Values estimated by a neural network.

Compound	Theory	Remark	W_sep [J/m2]
C2/c Nb2O5(001) deposited on I4/mmm Ca4P2O(001)	ML-r2SCAN+rVV10	this method failed a lab check	1.08
P63/mmc Mg(0001) deposited on P-1 In4Sn3O12(001)	ML-r2SCAN+rVV10	this method failed a lab check	2.92
P213 RuSi(110) on I4/mcm CoSn2(100)	ML-r2SCAN+rVV10	this method failed a lab check	2.30
F-43m ZnS(110) on R-3m NaHoS2(0001)	ML-r2SCAN+rVV10	this method failed a lab check	0.25
I41/amd TbPO4(100) deposited on P-3m1 Cs2PtC2(11-20)	ML-r2SCAN+rVV10	this method failed a lab check	0.67
R-3 CaPdF6(01-12) deposited on Fd-3m LiGa(111)	ML-r2SCAN+rVV10	this method failed a lab check	3.87
Fm-3m ScB12(111) deposited on Fm-3m CaS(100)	ML-r2SCAN+rVV10	this method failed a lab check	0.98
I4/m Nb5Te4(110) deposited on R-3c Al2O3(0001)	ML-r2SCAN+rVV10	this method failed a lab check	0.66